Approximate values from a learned model for possibly hypothetical materials (not simulated directly):

[ML-r2SCAN] Mn₂TiC₃ [P3̄m1, #164], neutral V_C, carbon-rich environment: defect formation energy = -0.2 eV
[ML-r2SCAN] BaRh5As3 [Cmcm]: predicted bandgap = 0.0 eV
[ML-HSE06 + spin-orbit coupling] InGaAs (In content 56.25%)–InAs heterointerface, (001) orientation, at the in-plane lattice constant of GaSb (remark: this method failed a lab check): conduction band discontinuity ΔEc (positive if higher in the second layer) = -0.1 eV
[ML-r²SCAN+rVV10] a-Ge₂₆Se₆₃S₁₁ (remark: a learned potential made the glass): mass density = 3.9 g/cm3
[ML-r²SCAN+U] SrCrC₂O₈ [P3̄, #147]: hole effective mass mh* = 4 m0
[ML-r2SCAN] (Be,Li)Ox-inserted amorphous SiO₂/HfO₂ (inserted cations: 75% Be, 25% Li) (remark: a learned potential made the glass; this method failed a lab check; the HfO2 is largely crystalline): ΔVth = -0.23 V
[ML-DD-RSH-CAM] MoO₂ [P6₃/mmc, #194], Cl_O (remark: further charges may be stable): (1+/0) charge transition level above the VBM = 1.2 eV
[ML-r²SCAN+rVV10] a-Ge₄₀Si₈Te₁₂S₄₀ (remark: a learned potential made the glass): formation energy = -0.2 eV atom⁻¹
[ML-PBEsol] TaTi₃C₄ [I4/mmm, #139], (112) surface: E_vac − EF = 3.9 eV
[ML-r2SCAN] Hf₃Ge₄SbTe [Cmcm, #63]: modulus of rigidity = 66 GPa
[ML-r²SCAN+rVV10] Ag(111)/monolayer GaSe: energy per unit area to separate the interface into unrelaxed slabs = 0.5 J/m²
[ML-r²SCAN+U] As₂MoO₈ [P2₁/c, #14]: modulus of rigidity = 37 GPa